Please note that all values here are machine-learned estimates of the indicated method's results, not actual calculations or measurements. Some random noise has been added.

Estimated r2SCAN puts the minimum segregation energy (interface minus semiconductor interior, at the most favourable site) for In on a host lattice site at the plane of contact between VSi2 and Si(110) (remark: an idealized interface) at about -1.4 eV.
System: a complex of the N monovacancy and As on the N sublattice at nearest-neighbour separation in Si2N2O; functional: estimated HSE06; binding energy (separated minus paired, all defects neutral): about 1.6 eV.
The estimated r2SCAN data give the segregation energy for interstitial H at the boundary between Si(111) and a film of Nb3In (remark: an idealized interface) as -1.3 eV.
Next is a complex of a single Fe atom replacing Si and the Ca_Si substitutional defect at nearest-neighbour separation in SiGe, ordered as zinc blende (the real alloy is random) (remark: all defects neutral), where estimated HSE06 puts the defect-defect binding energy at 0.8 eV.
With exchange and correlation described by estimated r2SCAN, the relaxed work of separation (cost per unit area of detaching the film, with the impurity on the more favourable face) for the interface between Ru(0001) and tugarinovite-type MoO2(100) containing P at 3/4 monolayer coverage (remark: not checked against measurements) is 0.6 J/m2.
The estimated HSE06 defect-pair binding energy for an empty Zn lattice site and a single Ni interstitial on neighbouring sites in ZnTe (F-43m) (remark: all defects neutral) is 3.8 eV.
What does estimated HSE06 give for the capture energy (drop in energy on adding one neutral interstitial to the neutral cluster) of Ni at an interstitial site trapped by a dopant-vacancy complex of composition S2V in Si (Fd-3m)? 2.1 eV.
The table lists the estimated r2SCAN solute segregation energy (energy with the dopant at its preferred interface site less that with it in the semiconductor) for substitutional In sitting between the amorphous Ho0.7Si0.3O1.41N0.16 film and the Ge(001) surface (remark: an idealized interface; a learned potential made the glass) as -0.1 eV.
The short answer is that the estimated HSE06 pair binding energy for La2O3 (P-3m1) containing a single Na atom replacing La and a vacancy on the O sublattice as nearest neighbours (remark: all defects neutral) is 5.6 eV.
The estimated r2SCAN number for the work of separation (relaxed, with the impurity staying on whichever surface gives the lower energy) of the Bi(0001)/Ti-ended TiB2(0001) (aluminium diboride structure) junction incorporating B at a coverage of 2.29 ML (remark: not checked against measurements) is 1.3 J/m².
For the nearest-neighbour configuration of a single S atom replacing Ge and a single Bi atom replacing Ge in Ge (Fd-3m), estimated HSE06 gives the neutral complex binding energy as 1.3 eV.
If you need the pair stabilization energy (energy saved by combining two neutral defects into a neutral complex) for the first-neighbour pair formed by F on the O sublattice and Fe at an interstitial site in HfO2 (Pca21), estimated HSE06 gives 0.1 eV.
We report the estimated HSE06 pairing energy (isolated neutral defects minus neutral pair, positive if bound) for a complex of B occupying one Ge site and a single Zr atom replacing Ge at nearest-neighbour separation in Ge (Fd-3m) as 0.9 eV.
Note on the IrGa/Si(110) interface with substitutional Sb (remark: an idealized interface): segregation energy (energy change on moving the dopant from inside the semiconductor to its most stable interface site) with estimated r2SCAN is -1.70 eV.
Applied to an interface between CoSi (FeSi type) and Si(110) containing a single Na interstitial (remark: an idealized interface), estimated r2SCAN gives the segregation energy (negative when the best interface site is more stable than a site inside the semiconductor) as -2.0 eV.
The predicted solute segregation energy (energy with the dopant at its preferred interface site less that with it in the semiconductor) for interstitial Zn at the plane of contact between Mg (hcp) and Si(111) (remark: an idealized interface), using estimated r2SCAN, is about -2.06 eV.
We report the estimated HSE06 complex binding energy (sum of the two neutral formation energies minus that of the neutral pair) for a single Zr interstitial as a nearest neighbour of As on the Al sublattice in rhombohedral LaAlO3 as about 5.3 eV.
The short answer is that the estimated r2SCAN interface segregation energy for the Li interstitial at the interface of amorphous Al2Hf2O7 on Si(001) (remark: an idealized interface; a learned potential made the glass) is -2.17 eV.
